Estimated by a model fitted to DFT

Compound	Method	Remark	Work of separation [J/m²]
RbCaF3(110)/DyNiSb(110) stack	ML-r²SCAN+rVV10	-	1.3
YPd3(111)/MgAl2O4(111) stack	ML-r²SCAN+rVV10	this method failed a lab check: work of separation	2.9
ScPt3(111)/BaAg5(0001) stack	ML-r²SCAN+rVV10	-	2.7
Ti2AlC(0001)/Ba3SnO(100) stack	ML-r²SCAN+rVV10	-	2